| crystal | space group | theory | estimated VBM–CBM gap [eV] |
|---|---|---|---|
| Ac2MgH4Pb3I10 | R-3m | ML-HSE06 | 3.11 |
| KAlH4P4O14 | P-1 | ML-HSE06 | 7.74 |
| C24H20F2O6 | P-1 | ML-HSE06 | 3.61 |
| Y3AlS2 | Immm | ML-HSE06 | 0.00 |
| Rb3La2YS6 | Ima2 | ML-HSE06 | 3.37 |
| Mg(NH2)F | Pmm2 | ML-HSE06 | 5.16 |
| Cs6K3GaSb4 | C2 | ML-G0W0 with spin-orbit coupling | 1.61 |
| MgBe7Cd2Te10 | Pna21 | ML-HSE06 | 2.83 |